# Predictions of a model fitted to DFT (not simulated directly)

Task: estimate the ML-r²SCAN result for SmZn3Al9 (C2/m).
Answer: mean atomic volume 16.8 Å³ per atom